Machine-learning estimates, not calculations

crystal	space group	case	functional	migration barrier [eV]
fluorite-type calcium difluoride	-	selenium diffusing interstitially, -2 charge state	ML-r2SCAN meta-GGA	0.98
diamond-cubic germanium	-	molybdenum–vacancy pair moving on the germanium sublattice, +2 charge state	estimated r2SCAN meta-GGA	1.43
β-gallia	-	tellurium–vacancy pair moving on the oxygen sublattice, neutral	ML-estimated r2SCAN meta-GGA	3.65
garnet Y₃Al₅O₁₂	-	chromium diffusing interstitially, +3 charge state	ML-predicted r2SCAN meta-GGA	1.21
zinc blende gallium monophosphide	-	germanium diffusing interstitially, neutral	estimated HSE06 hybrid DFT	0.82
θ-aluminium oxide	-	arsenic–vacancy pair moving on the oxygen sublattice, +3 charge state	ML-r2SCAN meta-GGA	2.49
rutile tin(IV) oxide	-	chromium diffusing interstitially, +6 charge state	surrogate r2SCAN meta-GGA	1.16
diamond-cubic elemental silicon	-	gallium diffusing interstitially, +3 charge state	surrogate HSE06 hybrid DFT	1.2
rock salt tantalum(IV) carbide	-	silver–vacancy pair moving on the tantalum sublattice	ML-r2SCAN meta-GGA	4.36
zinc blende cadmium(II) telluride	-	hafnium diffusing interstitially, +2 charge state	surrogate r2SCAN meta-GGA	1.3
monoclinic zirconium oxide	-	manganese diffusing interstitially, +4 charge state	ML-predicted r2SCAN meta-GGA	2.41
cuprite dicopper oxide	-	silicon diffusing interstitially, +4 charge state	estimated r2SCAN meta-GGA	1.04
orthorhombic yttrium(III) fluoride	-	nitrogen diffusing interstitially, +1 charge state	ML-HSE06 hybrid DFT	1.15
bcc wolfram	-	nitrogen–vacancy pair moving on the tungsten sublattice	surrogate r2SCAN meta-GGA	1.92
bulk 2H-tungsten(IV) selenide	-	vanadium diffusing interstitially, neutral	ML-HSE06 hybrid DFT	1.39
rutile germanium oxide	-	chromium diffusing interstitially, +2 charge state	ML-HSE06 hybrid DFT	0.91
bulk 2H-molybdenum(IV) sulfide	-	antimony diffusing interstitially, -1 charge state	ML-r2SCAN meta-GGA	1.03
wurtzite aluminium nitride	-	phosphorus diffusing interstitially, +5 charge state	ML-estimated HSE06 hybrid DFT	3.06
tetragonal strontium titanium oxide	-	aluminum diffusing interstitially, +3 charge state	estimated r2SCAN meta-GGA	0.81
ZnO	P63mc	F migration by the interstitial mechanism, wurtzite, charge +1	estimated r2SCAN meta-GGA	1.23
zinc blende ZnSe	-	palladium diffusing interstitially, neutral	surrogate HSE06 hybrid DFT	0.4
rhombohedral yttrium oxide fluoride	-	vanadium diffusing interstitially, +3 charge state	ML-predicted r2SCAN meta-GGA	1.92
polar orthorhombic hafnium dioxide	-	chromium diffusing interstitially, +6 charge state	surrogate HSE06 hybrid DFT	2.51
BeO	P63mc	N migration by the interstitial mechanism, wurtzite, charge 0	ML-predicted r2SCAN meta-GGA	1.72